Calculated results with some random noise added

Within approximate r2SCAN, Br atom at an interstitial site carrying total charge -1 in cubic BN is found to have a kinetic barrier to long-range diffusion (in all three dimensions) of 4.27 eV.
S_Si with a neighbouring V_Si in charge state +1 in 4H-SiC (unpaired electrons: 1) was studied in approximate HSE06, where its diffusion barrier (within the (0 0 1) plane) equals 6.1 eV.
Within approximate r2SCAN, interstitial Mn, q = +3 in HfO2 [Pca21] (polar orthorhombic, unpaired electrons: 4) (remark: r2SCAN's barrier changed by +0.44 eV from the smaller supercell to the larger, so it may not be converged in the cell's size) is found to have a hopping barrier for long-range diffusion (along [0 0 1]) of 2.58 eV.